MgAg6Pd2F12 in No. 56, point defect V(Pd)
functional: ML-r2SCAN with HSE06 band edges
remark: further charges may be stable
(0/-) thermodynamic transition level above the valence band edge: 0.73 eV

Ca2SeO in No. 166, point defect P(O)
functional: ML-r2SCAN with HSE06 band edges
remark: further charges may be stable
(0/-) thermodynamic transition level above the valence band edge: 1.34 eV

Li2ZnSnS4 in No. 31, point defect Al(Sn)
functional: ML-HSE
remark: further charges may be stable
(0/-) thermodynamic transition level above the valence band edge: 0.77 eV

Na2HfTl3Cd3Sb9O21 in No. 2, point defect Cd(Tl)
functional: ML-r2SCAN with HSE06 band edges
remark: further charges may be stable
(0/-) thermodynamic transition level above the valence band edge: 2.20 eV

Sc4CdAg2SnS14 in No. 82, point defect N(S)
functional: ML-DD-RSH-CAM
remark: further charges may be stable
(0/-) thermodynamic transition level above the valence band edge: 0.96 eV

Li2CdSnS4 in No. 121, point defect Cd(Sn)
functional: ML-r2SCAN+rVV10 with HSE06 band edges
remark: further charges may be stable
(0/-) thermodynamic transition level above the valence band edge: 1.06 eV

CdCN2 in R-3m, Co on Cd's site
functional: ML-r2SCAN with HSE06 band edges
remark: further charges may be stable
(0/-) thermodynamic transition level above the valence band edge: 3.17 eV

Ag2ScCoO4 in No. 164, point defect C(O)
functional: ML-HSE
remark: further charges may be stable
(0/-) thermodynamic transition level above the valence band edge: 1.92 eV

HoPdBi in F-43m, C on Bi's site
functional: ML-r2SCAN with HSE06 band edges
remark: further charges may be stable; 4f levels left out
(0/-) thermodynamic transition level above the valence band edge: 0.00 eV

Ag2Sc2Te3S in No. 5, point defect V(S)
functional: ML-HSE
remark: further charges may be stable
(0/-) thermodynamic transition level above the valence band edge: 1.37 eV

InF3 in No. 167, point defect Zn(In)
functional: ML-DD-RSH-CAM
remark: further charges may be stable
(0/-) thermodynamic transition level above the valence band edge: 4.24 eV

Ge2TeSe in No. 6, point defect H(i)
functional: ML-HSE
remark: further charges may be stable
(0/-) thermodynamic transition level above the valence band edge: 0.01 eV

MoMn2P12 in No. 15, point defect Mo(P)
functional: ML-DD-RSH-CAM
remark: further charges may be stable
(0/-) thermodynamic transition level above the valence band edge: 0.74 eV

CdSi2O5 in P-1, O vacancy
functional: ML-r2SCAN with HSE06 band edges
remark: further charges may be stable
(0/-) thermodynamic transition level above the valence band edge: 4.97 eV

CaYSiO4F in No. 15, point defect O(F)
functional: ML-r2SCAN with HSE06 band edges
remark: further charges may be stable
(0/-) thermodynamic transition level above the valence band edge: 1.83 eV

ScZnAsO in No. 129, point defect N(O)
functional: ML-r2SCAN with HSE06 band edges
remark: further charges may be stable
(0/-) thermodynamic transition level above the valence band edge: 0.00 eV

KMgF3 in No. 221, point defect Cu(i)
functional: ML-r2SCAN with HSE06 band edges
remark: further charges may be stable
(0/-) thermodynamic transition level above the valence band edge: 8.07 eV

BaCaSi6Bi4O20 in No. 7, point defect Ba(Bi)
functional: ML-HSE
remark: further charges may be stable
(0/-) thermodynamic transition level above the valence band edge: 0.71 eV

thulium silver selenide TmAgSe₂ in P2₁2₁2₁, iron-for-thulium substitution
functional: ML-HSE
remark: further charges may be stable; 4f levels left out
(0/-) thermodynamic transition level above the valence band edge: 0.14 eV

C10H16O2 in P21, Y on H's site
functional: ML-r2SCAN with HSE06 band edges
remark: further charges may be stable
(0/-) thermodynamic transition level above the valence band edge: 4.83 eV

Cd2ZnTe2Se in Cmc21, Sb on Te's site
functional: ML-HSE
remark: further charges may be stable
(0/-) thermodynamic transition level above the valence band edge: 0.52 eV

MgCN2 in P63/mmc, B on N's site
functional: ML-r2SCAN with HSE06 band edges
remark: further charges may be stable
(0/-) thermodynamic transition level above the valence band edge: 3.02 eV

ZnAlPTe in No. 160, point defect Si(Al)
functional: ML-r2SCAN with HSE06 band edges
remark: further charges may be stable
(0/-) thermodynamic transition level above the valence band edge: 1.84 eV

BaWO4-II, point defect Zr(W)
functional: ML-r2SCAN with HSE06 band edges
remark: further charges may be stable
(0/-) thermodynamic transition level above the valence band edge: 1.64 eV